## ScCoPt2(102) (#123)
ML-RPBE results
adsorption energy of CO calculated with the RPBE functional: -1.52 eV

## Ni15CuGe4(100) (#123)
an ML model of the study of adsorption in HSE06 (starting from r²SCAN's structures) results
OH adsorption energy (HSE06): -0.48 eV

## UW4C4(100) (#83)
ML-RPBE results
RPBE-calculated carbon adsorption energy ΔE_C*: 1.51 eV

## Gd2Hf2O7(110) (#12)
an ML model of the study of adsorption in HSE06 (starting from r²SCAN's structures) results
OH adsorption energy (HSE06): 1.58 eV

## PdPt2Ga2(11-1) (#12)
an ML model of the study of adsorption in HSE06+D4 (starting from r²SCAN's structures) results
E_ads(O) from HSE06+D4: 1.15 eV

## Pt8Pb(101) (#139)
ML-RPBE results
RPBE-calculated oxygen adsorption energy ΔE_O*: 1.53 eV

## Hf3Cu4Ga4 (Immm), (121) surface
ML-r2SCAN results
meta-GGA (r2SCAN) adsorption energy for *N: -1.79 eV

## WSi2(001) (#139)
ML-r2SCAN results
meta-GGA (r2SCAN) adsorption energy for *H: -0.61 eV

## Ti4WC5 (C2/m), (20-1) surface
ML-r2SCAN results
OOH adsorption energy using the regularized-restored SCAN (r²SCAN) functional: 3.11 eV

## TaNb3Te8 (P-6m2), (10-15) surface
ML-RPBE results
RPBE-calculated nitrogen adsorption energy ΔE_N*: -0.01 eV

## SrAu3Ga(001) (#62)
ML-r2SCAN results
meta-GGA (r2SCAN) adsorption energy for *H: -0.14 eV

## Zr2Co3Si5(110) (#15)
an ML model of the study of adsorption in HSE06 (starting from r²SCAN's structures) results
HSE06-calculated oxygen adsorption energy ΔE_O: -1.35 eV